Estimates, from a fitted model

ML-estimated elastic modulus [GPa]
LiTlO2: 91
Nb1.95Ta0.05Cu3O8: 107
La2GaNi9: 153
Ni4As2.35Sn9.65: 103
Mn2.09Pt1.91: 240
Hf0.4Ti0.6: 120
Ni4Sb8.01Sn3.99: 103
Sm3AlC: 118
Ti0.81Ta0.19C: 488
ZnTiPt2Sb2: 123
Tb0.8Zr0.2B2: 355
Ti3PC2: 368
Ca2IrAgN2: 122
Hf0.09OPb0.91: 55
rhombohedral Cl7Nb6 [R-3m, #166]: 52
Ba3V3Cu4N4: 123
MoPdO4 [P-6m2]: 61
Nb0.21Ta0.79: 167
BaAl2Sn2: 58
KMnMg3SbP2: 54
Rb2Al2Fe2O7: 73
triclinic Pr3AuO6 [P-1, #2]: 148
EuHO: 86
V0.58Nb0.42C0.88: 445